Values estimated by a neural network for materials that may not exist (not first-principles results):

Task: estimate the ML-r²SCAN result for cubic BaLi2Si (P-43m, No. 215).
Answer: mean electron effective mass 0.4 electron masses

Task: estimate the ML-r²SCAN result for cubic As5AuK4Pd2Ti (F-43m, No. 216).
Answer: mean electron effective mass 0.9 electron masses

Task: estimate the ML-r²SCAN result for orthorhombic BGaO9Se3 (P212121, No. 19).
Answer: mean electron effective mass 4 electron masses

Task: estimate the ML-HSE06 with spin-orbit coupling where it matters, over all directions result for hexagonal AtBrMg (P63/mmc, No. 194).
Answer: mean electron effective mass 0.25 electron masses

Task: estimate the ML-r²SCAN+U result for MgRhO(PO4) (P-1).
Answer: mean electron effective mass 1.9 electron masses

Q: What does ML-r²SCAN+U give for monoclinic Fe3Na3O8Ti (C2/m, No. 12)?
A: The mean electron effective mass is 4 electron masses.

Q: What does ML-r²SCAN give for monoclinic Al3GaN4 (Cm, No. 8)?
A: The mean electron effective mass is 0.3 electron masses.

Q: What does ML-r²SCAN give for Ba3Gd2O5I2 (Cc)?
A: The mean electron effective mass is 0.9 electron masses.

Q: What does ML-r²SCAN+rVV10 give for monoclinic Ca2Se4SnSr (P2/m, No. 10)?
A: The mean electron effective mass is 0.4 electron masses.

Q: What does ML-r²SCAN give for rhombohedral Ca4F10Mg (R-3m, No. 166)?
A: The mean electron effective mass is 0.6 electron masses.

Task: estimate the ML-r²SCAN result for monoclinic Ca6HNSi2 (P21/c, No. 14).
Answer: mean electron effective mass 0.4 electron masses

Q: What does ML-r²SCAN+rVV10 give for orthorhombic CuRhS4Sb2Sr (Pmma, No. 51)?
A: The mean electron effective mass is 0.4 electron masses.

Task: estimate the ML-r²SCAN+rVV10 result for rhombohedral CdCl8Mg3 (R-3m, No. 166).
Answer: mean electron effective mass 0.5 electron masses

Task: estimate the ML-r²SCAN, without spin-orbit coupling, over all directions result for monoclinic CaO6Sr2W (C2/m, No. 12).
Answer: mean electron effective mass 1.0 electron masses

Q: What does ML-r²SCAN give for cubic lithium barium fluoride (Pm-3m, No. 221)?
A: The mean electron effective mass is 0.7 electron masses.

Task: estimate the ML-r²SCAN result for Sr4ZrTi3O12 (P-6).
Answer: mean electron effective mass 1.3 electron masses

Task: estimate the ML-r²SCAN result for tetragonal niobium oxynitride (I41md, No. 109).
Answer: mean electron effective mass 0.5 electron masses

Task: estimate the ML-r²SCAN+rVV10 result for orthorhombic AsF6H8N2NiS2 (Pnma, No. 62).
Answer: mean electron effective mass 13 electron masses

Q: What does ML-r²SCAN give for hexagonal BaNdO7YZn3 (P63mc, No. 186)?
A: The mean electron effective mass is 0.4 electron masses.

Q: What does ML-r²SCAN give for tetragonal LiMoO6V (P4mm, No. 99)?
A: The mean electron effective mass is 2.4 electron masses.

Q: What does ML-r²SCAN+rVV10 give for CsKGa2Cl8 (R-3)?
A: The mean electron effective mass is 0.6 electron masses.

Q: What does ML-r²SCAN+rVV10 give for triclinic GeS6SiTl4 (P1, No. 1)?
A: The mean electron effective mass is 0.7 electron masses.

Q: What does ML-r²SCAN+rVV10 give for SnBrI (Pnma)?
A: The mean electron effective mass is 0.5 electron masses.

Task: estimate the ML-r²SCAN+rVV10 result for tetragonal AgAl2KS4 (I-4, No. 82).
Answer: mean electron effective mass 0.3 electron masses